{"compound": "orthorhombic NaCu2VSe4", "space_group": "Ama2", "method": "ML-r2SCAN+rVV10", "modulus of elasticity in shear [GPa]": 10}
{"compound": "MgZr5ScO3", "space_group": "C2/m", "method": "ML-r2SCAN", "modulus of elasticity in shear [GPa]": 73}